Calculated results with some random noise added

approximate HSE06 hybrid DFT predicts that the complex formed by Zr-site Ca and O-site C (Ca_{Zr}–C_{O}) in monoclinic zirconia [P21/c, no. 14] has an E_bind (isolated defects minus complex) for (C_{O}-Ca_{Zr})′′′′ from C_{O}′′ + Ca_{Zr}′′ of -1.74 eV. approximate HSE06 hybrid DFT predicts that Al on Ga's site next to F on N's site in wurtzite GaN [P63mc] has an E_bind (isolated defects minus complex) for (Al_{Ga}-F_{N})^{••} from Al_{Ga}^{×} + F_{N}^{••} of 0.2 eV. approximate r2SCAN meta-GGA predicts that In diffusing interstitially in wurtzite beryllium oxide (charge state +3) (remark: In r2SCAN a form with the displaced host atom further from the guest, or the host further rearranged, lies up to 0.2 eV below the lowest compact form) has a (0 0 1) in-plane migration barrier of 2.26 eV. approximate HSE06 hybrid DFT predicts that Sr on Hf's site next to Ti on Hf's site in HfO2 [Pca21] has a (3−/4−) thermodynamic transition level above the valence band edge of 5.84 eV. approximate HSE06 hybrid DFT gives Nb on Ti's site next to a vacancy of Ti in tetragonal SrTiO3 [I4/mcm] (remark: sensitive to the host's soft mode; the perfect host can distort, which the reference lacks; the host may rearrange around Nb_Ti–v_Ti(+1); Nb_Ti–v_Ti can rearrange into a lower defect; the host may rearrange around v_Ti(0); v_Ti can rearrange into a lower defect) an E_bind (isolated defects minus complex) for (Nb_{Ti}-Vac_{Ti})^{•} from Nb_{Ti}^{•} + Vac_{Ti}^{×} of -0.08 eV. approximate HSE06 hybrid DFT gives the complex formed by H at an interstitial site and O-site N (H_{i}–N_{O}) in zinc oxide an E_bind (isolated defects minus complex) for (N_{O}-H_{i})^{×} from N_{O}′ + H_{i}^{•} of 1.85 eV. approximate HSE06 hybrid DFT gives La on Hf's site next to Ti on Hf's site in HfSiO4 [I41/amd] a (2−/3−) thermodynamic transition level above the valence band edge of 6.43 eV. approximate r2SCAN meta-GGA gives P diffusing interstitially in zircon-type ZrSiO4 (charge state -1) a migration barrier along [0 0 1] of 0.86 eV. approximate HSE06 hybrid DFT gives the complex formed by Se on a lattice site and Ge on a lattice site (Se_{Si}–Ge_{Si}) in silicon an E_bind (isolated defects minus complex) for (Ge_{Si}-Se_{Si})^{×} from Ge_{Si}^{×} + Se_{Si}^{×} of 0.08 eV. approximate HSE06 hybrid DFT gives the complex formed by Si-site B and Si-site As (B_{Si}–As_{Si}) in 4H-silicon carbide [P63mc, no. 186] an E_bind (isolated defects minus complex) for neutral defects of 3.47 eV. approximate HSE06 hybrid DFT gives the complex formed by H at an interstitial site and a Zn vacancy defect (H_{i}–Vac_{Zn}) in IGZO [P2/m, no. 10] (alloy with ordered site occupancy) (remark: the host may rearrange around v_Zn–H_i(+1); the host may rearrange around v_Zn(0)) an E_bind (isolated defects minus complex) for (Vac_{Zn}-H_{i})^{•} from Vac_{Zn}^{×} + H_{i}^{•} of 1.92 eV. approximate r2SCAN meta-GGA predicts that Br diffusing interstitially in aluminum nitride (charge state +1) (remark: In r2SCAN another form that isn't compact lies up to 0.2 eV below the one that the barrier counts from) has a ΔEm for 3D migration of 1.32 eV.